Surrogate-model predictions

Calculations on CuAl2 (110) (I4/mcm)/Ru5Si3 (100) (Pbam) with estimated r²SCAN+rVV10 yield a work of separation per unit area of 4.2 J/m2.

Calculations on RbO (011) (Immm)/InGaP2 (112) (P-4m2) [zincblende (110)] with estimated r²SCAN+rVV10 yield a work of separation per unit area of 0.3 J/m2.

Calculations on RuB2 (110) (Pmmn)/Ni3S2 (10-11) (R32) with estimated r²SCAN+rVV10 yield a work of separation per unit area of 2 J/m2.

Calculations on Ar (111) (Fm-3m)/BaMg2P2 (0001) (P-3m1) with estimated r²SCAN+rVV10 yield a work of separation per unit area of 0.1 J/m2.

With estimated r²SCAN+rVV10, we obtain for Pm-3m LaCd(100) on Pm-3m FeCo(110) a work of separation per unit area of 3.1 J/m2.

Calculations on Pm-3m Sc3InN(111) on I4/mmm MoSi2(101) with estimated r²SCAN+rVV10 yield a work of separation per unit area of 3.3 J/m2.

Calculations on Rh(111) on WO2(111) (tugarinovite structure) with estimated r²SCAN+rVV10 (remark: this method has passed no lab check, and failed one on pairs that react) yield an interface separation energy of 2.5 J/m2.

With estimated r²SCAN+rVV10, we obtain for a CuAu (101)/Sr-terminated SrVO3 (001) (cubic perovskite type) stack (remark: this method has passed no lab check, and failed one on pairs that react) an interface separation energy of 1.2 J/m2.

Calculations on BeSe (110) (F-43m)/MgF2 (110) (P42/mnm) with estimated r²SCAN+rVV10 yield a work of separation per unit area of 0.4 J/m2.

With estimated r²SCAN+rVV10, we obtain for Ga (111) (Cmce)/Al (100) (Fm-3m) a work of separation per unit area of 1.7 J/m2.

With estimated r²SCAN+rVV10, we obtain for Ta2Si (112) (I4/mcm)/Ti (0001) (P63/mmc) a work of separation per unit area of 4.8 J/m2.

Calculations on NiAl (110) (Pm-3m)/Ir3Si (110) (I4/mcm) with estimated r²SCAN+rVV10 yield a work of separation per unit area of 4.6 J/m2.

With estimated r²SCAN+rVV10, we obtain for Fm-3m SrS(100) on P42/mnm MgTa2O6(100) a work of separation per unit area of 0.5 J/m2.

With estimated r²SCAN+rVV10, we obtain for TaAs (103) (I41md)/CuAl2 (110) (I4/mcm) a work of separation per unit area of 1.9 J/m2.

With estimated r²SCAN+rVV10, we obtain for a Bi (0001)/ZrSi2 (001) (C49 type) stack (remark: this method has passed no lab check, and failed one on pairs that react) an interface separation energy of 0.8 J/m2.

With estimated r²SCAN+rVV10, we obtain for ZnTe (110) (F-43m)/RuP2 (101) (Pnnm) a work of separation per unit area of 0.9 J/m2.